Predictions of a model fitted to DFT.

compound  space group  system  functional  remark  result
K0.5Ag0.5TaO3/CaHfS3 on LaInO3(001)  -  -  an ML model of a dielectric-dependent hybrid with spin–orbit coupling  this method failed a lab check  electron barrier from the first layer into the second layer 0.51 eV
Sr2ScTaNb4O16  P-1  -  ML-r²SCAN  -  high-frequency dielectric constant 4.38
Pb₅Zr₃Ti₂O₁₅ (PZT 60/40)  R3m, no. 160  -  ML-r²SCAN  -  incompressibility 126 GPa
YNiPb  Pnma  -  ML-r2SCAN, quasi-harmonic to first order  -  r2SCAN-calculated average linear thermal expansivity at T = 300 K 13.7 10⁻⁶/K
Ni(001)/Al₂SiO₅(101) interface  -  -  ML-r2SCAN+rVV10 with HSE06 band edges  -  φ_Bn 2.90 eV
largely disordered Sc3V on amorphous Al2O3  -  -  ML-r²SCAN  a learned potential made the glass; this method failed a lab check  effective work function 3.32 eV
Ca₂CeO₄  Pbam, no. 55  (031) facet, from the bulk band edges  ML-r²SCAN  -  E_vac − E_VBM 4.94 eV
Zn₅GaAl₄  Pmmm, no. 47  -  ML-r²SCAN  -  formation enthalpy 0.06 eV/atom
amorphous P90Mg10 oxide  -  -  ML-r²SCAN  a learned potential made the glass  DC dielectric constant 5.06
GeAtBr  P3m1, no. 156  -  ML-r2SCAN+rVV10  without LO-TO splitting  highest optical phonon frequency at Γ 177 cm-1
β-Ga₂O₃/β-(Al₀.₇₅In₀.₂₅)₂O₃ on a (010) β-Al₀.₂₅Ga₁.₇₅O₃ substrate  -  -  an ML model of a dielectric-dependent hybrid with spin–orbit coupling  this method failed a lab check  electron barrier from the first layer into the second layer 0.79 eV
MgSe₂(100)/Ca₄Bi₂O(001)  -  -  ML-r2SCAN+rVV10  this method failed a lab check  interface separation energy 0.68 J m-2
amorphous Zn49La26Mg15Pd10  -  -  ML-r²SCAN  a learned potential made the glass; the modulus is about 15% above a fully relaxed glass's  Young modulus 49.9 GPa
YAl₄N₅  Pca2₁, no. 29  -  ML-HSE  -  high-frequency dielectric constant 4.65
Nd₂CuSn₃  Imm2, no. 44  (112) facet  ML-r²SCAN  -  E_surf 0.78 J m-2
K₆BaCa₂Bi₃  R3m, no. 160  -  ML-r2SCAN+rVV10  -  rigidity modulus 4.77 GPa
BaNa2O2  I41/amd  N on O's site  ML-r2SCAN with HSE06 band edges  further charges may be stable  donor level (+/0) above E_v 1.03 eV
Mg₂AlRh₂  Pm3̄m, no. 221  neutral Mg-site vacancy, Mg-rich  ML-r²SCAN  -  formation enthalpy 1.96 eV
K3LaS3  P21/m  -  ML-r²SCAN  -  electronic contribution to the dielectric constant from r2SCAN 3.70
Ni₂AgAsSe₄  I4₁md, no. 109  -  ML-HSE  -  estimated band-gap energy 0.00 eV
glassy Si₀.₇₁Ge₀.₂₉O₀.₈N₀.₈  -  -  ML-r2SCAN+rVV10  a learned potential made the glass  per-atom formation energy -1.63 eV/atom
BaAgPS₃  P2₁/m, no. 11  -  ML-r2SCAN and r2SCAN+rVV10  -  total (electronic + ionic) dielectric constant 13.0
glassy (Al₂O₃)₀.₂₈₈(La₂O₃)₀.₂₁₆(SiO₂)₀.₄(Ta₂O₅)₀.₀₉₆  -  -  ML-r²SCAN  a learned potential made the glass  estimated energy gap including band tails 4.26 eV
SrHg₃Zr₄O₁₂  R3̄, no. 148  -  ML-DD-r2SCANH with spin-orbit coupling  -  estimated band-gap energy 3.91 eV
ZnMnBe  F-43m  -  ML-r²SCAN  -  formation enthalpy 0.05 eV/atom
GaN/a-Sc₀.₈Al₀.₂O₁.₅ interface  -  -  ML-r2SCAN with hybrid band edges  a learned potential made the glass; this method failed a lab check  conduction-band offset ΔE_c (barrier for electrons) 1.91 eV
InSi₂P  Pmn2₁, no. 31  In-site Mg  ML-HSE  further charges may be stable  acceptor level (0/-) above E_v 0.02 eV
La₉In₃N₂  P3̄m1, no. 164  -  ML-r²SCAN  -  rigidity modulus 30.2 GPa
BaTiO₃ (barium titanium oxide)  R3m, no. 160  Ti-site Al  ML-r2SCAN with HSE06 band edges  further charges may be stable  acceptor level (0/-) above E_v 0.79 eV
Ag₂CdGeTeSe₃  Cm, no. 8  Ag-site Sr, in the growth that favours it most  ML-r2SCAN+rVV10 with HSE06 band edges  further charges may be stable  formation energy ΔE_f with the Fermi level at the center of the bandgap 1.36 eV
Fm-3m LiF(100) on I4/m Ba2CaWO6(110)  -  -  ML-r2SCAN+rVV10 with HSE06 band edges  -  hole barrier from the film into the substrate -2.97 eV
Hf₂AlSi₂  P4/mbm, no. 127  -  ML-r²SCAN  -  rigidity modulus 77 GPa